Learned estimates of DFT results for known or invented materials:

ML-r2SCAN meta-GGA run on FeCo₅Ga₂ (I4/mmm) finished: interband ε2 (0.5 eV) = 38.9
ML-r2SCAN meta-GGA run on Hf₂Zr₄Al₃Zn₃ (Pbcm) finished: interband ε2 (0.5 eV) = 69